| formula | space group | case | method | remark | result |
|---|---|---|---|---|---|
| Y4Ta3Te(100) surface | I4/mmm | - | ML-r²SCAN+rVV10 | - | surface formation energy 1.15 J m⁻² |
| Ta5WRu4 | P4/mmm | - | ML-r²SCAN | - | orientation-averaged linear expansion coefficient α(300 K) 6.3 10⁻⁶/K |
| VPt2 on top of AlSb(001) | - | - | ML-r²SCAN with HSE06 band edges | this method failed a lab check | n-SBH 1.08 eV |
| Cs3K2AgSb2(10-14) surface | R-3m | - | ML-r²SCAN+rVV10 | - | surface formation energy 0.32 J m⁻² |
| RbAgBr2(010) surface | C2/c | - | ML-r²SCAN+rVV10 | - | ionization energy 5.58 eV |
| SrSnI4 | C2/m | - | ML-HSE06 | - | estimated E_gap 2.89 eV |
| Sr3Au6Sn2Ge | P-3m1 | - | ML-r²SCAN | - | estimated E_gap 0.00 eV |
| Ag5CuF6 | P-1 | - | ML-HSE06 | - | estimated E_gap 0.89 eV |
| GaN/InxAl1−xN (x = 0.1875) interface, strained to GaN (10−10) | - | - | ML-HSE06 + SOC | this method failed a lab check | electron barrier from GaN into In0.1875Al0.8125N 0.24 eV |
| amorphous Ta0.44Si0.36Al0.2O2.12 | - | - | ML-r²SCAN with HSE06's shift | a learned potential made the glass; this method failed a lab check | estimated Tauc gap 5.02 eV |
| amorphous Te0.64As0.36 | - | - | an ML model of a learned potential | - | density (d) 5.50 g/cc |
| TlTaO4 | P2/c | - | ML-HSE06 | - | ε_inf 4.87 |
| CaNiZn2O6 | Cmm2 | - | ML-HSE06 | - | estimated E_gap 1.64 eV |
| Hf3Sc3In6N13 | P63 | (10-10) surface | ML-r²SCAN | - | surface formation energy 1.46 J m⁻² |
| amorphous Zr0.79Ca0.13Pb0.08O1.79 | - | - | ML-r²SCAN+rVV10 | a learned potential made the glass | formation energy -3.51 eV atom⁻¹ |
| BaSrPdZn | R3m | - | ML-r²SCAN+rVV10 | - | formation energy -0.41 eV atom⁻¹ |
| Zn0.625Cd0.375Se0.3125Te0.6875/In0.125Al0.6875Ga0.1875Sb interface, strained to InAs (001) | - | - | ML-HSE06 + SOC | this method failed a lab check | hole barrier from Zn0.625Cd0.375Se0.3125Te0.6875 into In0.125Al0.6875Ga0.1875Sb -0.70 eV |
| amorphous Zn52Ge23Cu21Si4 oxide | - | - | ML-r²SCAN+rVV10 | a learned potential made the glass | formation energy -1.65 eV atom⁻¹ |
| amorphous Ge0.41Te0.31Se0.21Si0.07 | - | - | ML-HSE06 | a learned potential made the glass | estimated band gap excluding tail states 1.51 eV |
| ordered Ba0.5Sr0.5S(010) surface | P-1 | from the bulk band edges | ML-r²SCAN | - | ionization energy 4.50 eV |
| WIr3 on top of AlGaN2(000-1) | - | - | ML-r²SCAN with HSE06 band edges | this method failed a lab check | n-SBH 2.11 eV |
| SrxPb1−xZrO3 (x = 0.5)/KTaO3 interface, strained to SrZr0.75Hf0.25O3 (001) | - | - | an ML model of a dielectric-dependent hybrid + SOC | this method failed a lab check | hole barrier from Sr0.5Pb0.5ZrO3 into KTaO3 0.70 eV |
| Bi3Zr on amorphous Al2O3 | - | - | ML-r²SCAN | a learned potential made the glass; this method failed a lab check | effective workfunction Φ_eff 4.18 eV |
| Al0.4375Ga0.5625As/In0.25Al0.75Sb on InP(001) | - | - | ML-HSE06 + SOC | this method failed a lab check | hole barrier from Al0.4375Ga0.5625As into In0.25Al0.75Sb -0.68 eV |
| Cd2HgSe2S | Cmc21 | - | ML-HSE06+D3 | - | formation energy -0.55 eV atom⁻¹ |
| KLaSe2(02-21) surface | R-3m | from the bulk band edges | ML-r²SCAN+rVV10 | - | ionization energy 5.01 eV |
| In(SeO3)(OH) | P-1 | Ga dopant on an O site | ML-r²SCAN with HSE06 band edges | further charges may be stable | (0/1-) defect level above the top of the valence band 3.42 eV |
| amorphous Se0.77In0.23 | - | - | ML-r²SCAN with HSE06's shift | a learned potential made the glass; this method failed a lab check | estimated Tauc gap 1.28 eV |
| amorphous Ge30Ga21Se49 | - | - | ML-r²SCAN | a learned potential made the glass | static relative permittivity 17.3 |
| BeIr2C3 | P63/mmc | - | ML-DD-r²SCANH | - | estimated E_gap 0.21 eV |
| Lu12Zr10WSiO42(-122) surface | P1 | - | ML-r²SCAN | - | surface formation energy 1.31 J m⁻² |
| Si2CN4(100) with a LiI(100) overlayer | - | - | ML-r²SCAN+rVV10 with HSE06 band edges | - | hole barrier from LiI into Si2CN4 1.02 eV |